Estimated by a model fitted to DFT

[ML-HSE06] cuprite Cu2O, Br_O-Cl_O pair: binding energy (positive if they attract) (Br_O(+1) + Cl_O(+1) → Br_O–Cl_O(+2)) = -0.38 eV